Estimated by a model fitted to DFT

formula & functional & remark & work of separation [J/m²] \\
\hline
zinc-blende BeTe(110)/hexagonal CuScO₂(112̄0) interface & estimated r²SCAN+rVV10 & - & 0.9 \\
rhombohedral Sb₂TeSe₂(0001)/4H SiC(0001)B interface & estimated r²SCAN+rVV10 & - & 0.7 \\
Fd-3m YNi2(100) on P-3m1 MgI2(0001) & estimated r²SCAN+rVV10 & this method failed a lab check: work of separation & 0.3 \\
rhombohedral Ti₂O₃(0001)/hexagonal Co(0001) interface & estimated r²SCAN+rVV10 & - & 2.8 \\
P213 PdGa(100) on Pnma Co2Si(001) & estimated r²SCAN+rVV10 & - & 3.1 \\
Heusler Co₂FeSi(100)/monoclinic ZrTe₃(001) interface & estimated r²SCAN+rVV10 & - & 1.5 \\
Cr(110) on LiCl(110) (rock salt structure) & estimated r²SCAN+rVV10 & this method failed a lab check: a work of adhesion's change between two substrates & 0.8 \\
HfO₂(010) (Pbca)/rhombohedral InBO₃(101̄1) interface & estimated r²SCAN+rVV10 & - & 2.1 \\